Surrogate-model predictions

ML-predicted r2SCAN+rVV10 run on film of ZnSe(100) [F4̄3m] on KMgF₃(110) [Pm3̄m] finished: interface separation energy = 0.46 J/m^2
ML-predicted r2SCAN+rVV10 run on Cmme Pb2OClF(010) on Pmc21 InGaN2(100) [wurtzite (11-20)] finished: interface separation energy = 0.82 J/m^2
ML-predicted r2SCAN+rVV10 run on Co(0001)/KBr(001) (rock salt structure) interface (remark: this method failed a lab check: a work of adhesion's change between two substrates) finished: work of interfacial separation per unit area = 0.42 J/m^2
ML-predicted r2SCAN+rVV10 run on film of Zr₂Si(001) [I4/mcm] on NbN(101̄2) [P6̄m2] finished: interface separation energy = 4.83 J/m^2
ML-predicted r2SCAN+rVV10 run on film of NdMg₂(111) [Fd3̄m] on HoTe(100) [Fm3̄m] finished: interface separation energy = 1.32 J/m^2
ML-predicted r2SCAN+rVV10 run on film of Zr₅Ge₃(101̄0) [P6₃/mcm] on ZrRu(110) [Pm3̄m] finished: interface separation energy = 4.02 J/m^2
ML-predicted r2SCAN+rVV10 run on film of Ti₅Si₄(001) [P4₁2₁2] on Ag₂SiO₃(001) [P2₁2₁2₁] (remark: this method failed a lab check: work of separation) finished: interface separation energy = 2.96 J/m^2
ML-predicted r2SCAN+rVV10 run on film of Nb₆C₅(111̄) [C2/m] on Co₂B(211) [I4/mcm] finished: interface separation energy = 3.41 J/m^2
ML-predicted r2SCAN+rVV10 run on film of MoN(112̄0) [P6₃mc] on K₃As(0001) [P6₃/mmc] (remark: this method failed a lab check: work of separation) finished: interface separation energy = 1.51 J/m^2
ML-predicted r2SCAN+rVV10 run on film of KPrS₂(0001) [R3̄m] on CuInSe₂(110) [I4̄2d] finished: interface separation energy = 0.37 J/m^2
ML-predicted r2SCAN+rVV10 run on film of TaB(001) [Cmcm] on BP(111)B [F4̄3m] (remark: this method failed a lab check: work of separation) finished: interface separation energy = 3.18 J/m^2
ML-predicted r2SCAN+rVV10 run on C2/m Nb2Se(001) on I4/mcm Ta5Ge3(110) finished: interface separation energy = 2.46 J/m^2
ML-predicted r2SCAN+rVV10 run on R3m InSe(0001) on R-3m CuCrO2(1-102) finished: interface separation energy = 0.41 J/m^2
ML-predicted r2SCAN+rVV10 run on film of Na₂S(111) [Fm3̄m] on ZnSe(110) [F4̄3m] finished: interface separation energy = 0.3 J/m^2
ML-predicted r2SCAN+rVV10 run on Pnma Co2Si(001) on I4/mmm In(001) finished: interface separation energy = 2.19 J/m^2
ML-predicted r2SCAN+rVV10 run on I4/mcm Mo5Ge3(101) on Fm-3m Pt(111) finished: interface separation energy = 4.3 J/m^2
ML-predicted r2SCAN+rVV10 run on Ag(111)/BeO(101̄0) (wurtzite structure) interface (remark: this method failed a lab check: a work of adhesion's change between two substrates) finished: work of interfacial separation per unit area = 0.56 J/m^2
ML-predicted r2SCAN+rVV10 run on film of Ir₃Si(001) [I4/mcm] on GeAsSe(001) [Pnna] (remark: this method failed a lab check: work of separation) finished: interface separation energy = 2.07 J/m^2
ML-predicted r2SCAN+rVV10 run on film of CuSe₂(001) [Pnnm] on RuB₂(100) [Pmmn] finished: interface separation energy = 2.08 J/m^2
ML-predicted r2SCAN+rVV10 run on film of TaSb₂(101̄) [C2/m] on ThTe(111) [Pm3̄m] finished: interface separation energy = 2.33 J/m^2
ML-predicted r2SCAN+rVV10 run on film of Zr₃AlN(021) [Cmcm] on Zn(0001) [P6₃/mmc] finished: interface separation energy = 2.72 J/m^2
ML-predicted r2SCAN+rVV10 run on film of Pd(111) [Fm3̄m] on YGe₃(001) [Cmcm] finished: interface separation energy = 3.52 J/m^2
ML-predicted r2SCAN+rVV10 run on film of BaMgF₄(010) [Cmc2₁] on VFeSb(110) [F4̄3m] finished: interface separation energy = 0.67 J/m^2
ML-predicted r2SCAN+rVV10 run on film of SrNbO₃(100) [Pnma] on IrO₂(100) [P4₂/mnm] finished: interface separation energy = 3.93 J/m^2